Properties predicted by machine learning for possibly hypothetical materials (not simulated directly)

1. LaTeF(100) surface (P4/nmm), from the bulk band edges: ML-HSE06 ionization energy 4.91 eV
2. melilite-type MgCa2Si2O7(100) surface, from the bulk band edges: ML-r2SCAN+rVV10 ionization energy 7.64 eV
3. ordered AgSe0.5S1.5(11-1) surface (Cc), from the bulk band edges: ML-HSE06 ionization energy 5.93 eV
4. PdNiO3(2-1-19) surface (R-3), from the bulk band edges: ML-HSE06 ionization energy 7.69 eV